Read every value below as a machine-learned estimate of what the stated method would give, not as a calculation or measurement. Some random noise has been added.

The association energy (energy released on pairing, with all species neutral) that ML-estimated HSE06 assigns to the nearest-neighbour configuration of one Ni atom in an interstitial position and substitutional As on the O site in La2O3 is 3.05 eV.
In the ML-estimated HSE06 description of interstitial Ag adjacent to a single Sb atom replacing Sn in rutile SnO2 (remark: all defects neutral), the binding energy is 0.1 eV.
The short answer is that the ML-estimated HSE06 neutral-pair binding energy (positive when the pair is more stable than its separate neutral parts) for the nearest-neighbour configuration of Zr substituting for Ti and the Nb-on-Ti substitution in TiO2 (I41/amd) is 0.4 eV.
The binding energy (energy released when two neutral defects form a neutral pair) that ML-estimated HSE06 assigns to one F atom in an interstitial position with an extra Au atom between lattice sites as its nearest neighbour in SrTiO3 (I4/mcm) is 1.2 eV.
Q: What is the ML-estimated HSE06 defect-defect binding energy for the first-neighbour pair formed by S on the As sublattice and the Cl_i defect in zinc-blende AlAs (remark: all defects neutral)? A: 2.10 eV.
ML-estimated HSE06 pair binding energy for the 1NN complex of a single F adatom with substitutional Co on the W site in monolayer WSe2 (remark: all defects neutral): about 1.6 eV.
For substitutional Ta on the Al site adjacent to Si on the O sublattice in θ-Al2O3, ML-estimated HSE06 gives the pairing energy (isolated neutral defects minus neutral pair, positive if bound) as 3.02 eV.
The ML-estimated HSE06 number for the pair binding strength (energy by which the neutral pair lies below its separate neutral constituents) of quartz-type GeO2 containing Sr occupying one Ge site and a vacancy on the O sublattice as nearest neighbours is 5.4 eV.
If ML-estimated HSE06 is used for Cl substituting for O directly beside S at a site normally held by O in cuprite Cu2O, the resulting binding energy (energy released when two neutral defects form a neutral pair) is about -0.1 eV.
In this work, the defect-pair binding energy for the nearest-neighbour pair of one Nb atom in an interstitial position and As at a site normally held by Ti in anatase TiO2 (remark: all defects neutral) at the ML-estimated HSE06 level is about 1.00 eV.
The ML-estimated HSE06 value of the neutral-state binding energy for AlAs containing S substituting for As and Bi occupying one Al site as nearest neighbours is 1.3 eV.
For the binding energy (drop in energy from two distant neutral defects to one neutral pair) of the nearest-neighbour configuration of Ba occupying one Ga site and interstitial S in zinc-blende GaSb, ML-estimated HSE06 yields 1.3 eV.
Going by ML-estimated HSE06, the pair binding energy for one Zr atom in place of a host Al atom next to a single Sb atom replacing Al in Al2O3 (C2/m) (remark: all defects neutral) should be 1.2 eV.
Estimated pair binding energy for the 1NN complex of the O_i defect with Ni at an interstitial site in ZnTe (F-43m) (remark: all defects neutral) (ML-estimated HSE06): 1.93 eV.
In the case of the Ag_Ce substitutional defect paired with one Ru atom in an interstitial position at nearest-neighbour distance in CeO2 (Fm-3m), the neutral-pair binding energy from ML-estimated HSE06 is 3.9 eV.
Evaluating the neutral binding energy (referenced to the two isolated neutral defects, positive if pairing is favoured) for the nearest-neighbour configuration of interstitial Co and the Ru interstitial in polar orthorhombic HfO2 with ML-estimated HSE06 gives 0.6 eV.
In the case of Bi substituting for Ga adjacent to the Bi_P substitutional defect in zinc-blende GaP, the pair binding energy (energy of the isolated neutral defects minus that of the neutral pair) from ML-estimated HSE06 is 0.5 eV.
